These calculated values have been blurred a little, so none is exact

The F–F complex (F_i–F_i) in fluorite calcium difluoride was studied in approximate HSE06, where its (−1/−2) level relative to the valence band maximum equals 2.6 eV.
Within approximate HSE06, Mg on C's site next to S on C's site in C (Fd-3m) is found to have a (0/−2) level relative to the valence band maximum of 5.85 eV.
Within approximate HSE06, the Ca–vacancy complex (Ca_La–V_La) in rhombohedral lanthanum aluminum oxide (remark: the host may rearrange around Ca_La–v_La(0); Ca_La–v_La(-4) may not be converged) is found to have a (0/−4) level relative to the valence band maximum of 0.95 eV.
The Ca–Y complex (Ca_Hf–Y_Hf) in monoclinic hafnium dioxide was studied in approximate HSE06 (remark: the host may rearrange around Ca_Hf–Y_Hf(-1)), where its (−1/−3) level relative to the valence band maximum equals 1.79 eV.
The B–Na complex (B_Mg–Na_Mg) in MgO (magnesia) was studied in approximate HSE06, where its (−1/−2) level relative to the valence band maximum equals 6.67 eV.
Within approximate HSE06, the N–O complex (N_i–O_i) in 4H-carborundum (remark: N_i–O_i can rearrange into a lower defect; at or just beyond a band edge in HSE06) is found to have a (−1/−3) level relative to the valence band maximum of 2.95 eV.
Within approximate HSE06, substitutional La on the Zr site in ordered Hf0.5Zr0.5O2 (Pc) (ordered alloy phase) (remark: the host may rearrange around La_Zr(+1)) is found to have a (+1/0) level relative to the valence band maximum of 0.85 eV.
The B–Ge complex (B_Si–Ge_Si) in alpha-quartz silicon dioxide was studied in approximate HSE06, where its (+1/0) level relative to the valence band maximum equals 0.72 eV.
The Ti–O complex (Ti_In–O_i) in bixbyite indium sesquioxide (Ia-3) was studied in approximate HSE06, where its (+1/−1) level relative to the valence band maximum equals 2.33 eV.
The Te–vacancy complex (Te_As–V_Ga) in GaAs (gallium(III) arsenide) was studied in approximate HSE06, where its (−1/−2) level relative to the valence band maximum equals 0.85 eV.
The Ag–Sn complex (Ag_Zn–Sn_Zn) in ZnO (zinc(II) oxide) was studied in approximate HSE06 (remark: at or just beyond a band edge in HSE06), where its (+1/0) level relative to the valence band maximum equals 2.87 eV.
Within approximate HSE06, Cl on O's site next to a vacancy of Al in α-Al2O3 (R-3c) (remark: Cl_O–v_Al can rearrange into a lower defect) is found to have a (0/−1) level relative to the valence band maximum of 1.27 eV.